# ML estimates

| Crystal | Method | Remark | Work of separation [J/m²] |
|---|---|---|---|
| Co(0001) on B-ended TaB2(0001) (aluminium diboride structure) | ML-r2SCAN+rVV10 | this method failed a lab check | 4.07 |